{"formula": "silver indium oxide", "sg": "R-3m, No. 166", "case": "(01-12) surface plane", "xc": "ML-r2SCAN+rVV10", "ionization potential [eV]": 5.58}
{"formula": "Li2Cd3Br8", "sg": "C2/m, No. 12", "case": "(1 0 0) surface plane", "xc": "ML-r²SCAN", "ionization potential [eV]": 7.43}